hexagonal ScGa₂ (space group P6/mmm) | ML-r2SCAN | width of the photon-energy range with hyperbolic dispersion 0.000 eV
orthorhombic Gd₃Cu₄Zr₄ (space group Immm) | ML-r2SCAN | width of the photon-energy range with hyperbolic dispersion 0.000 eV
hexagonal Mg₂PtP (space group P6₃/mmc) | ML-r2SCAN | width of the photon-energy range with hyperbolic dispersion 0.139 eV
orthorhombic Ag₂Ir₃Sn (space group Cmcm) | ML-r2SCAN | width of the photon-energy range with hyperbolic dispersion 0.000 eV